Calculated results with some random noise added

At the approximate HSE06 level, S on O's site next to a vacancy of O in monoclinic HfO2 (P21/c) (remark: S_O–v_O(+6) is lower with its parts further apart; S_O–v_O(+6) has rearranged away from the named sites; S_O–v_O(+6) may not be converged; the host may rearrange around S_O–v_O(+6); a level of S_O–v_O may be missing) shows a position of the +6/+4 level above the VBM of 0.43 eV.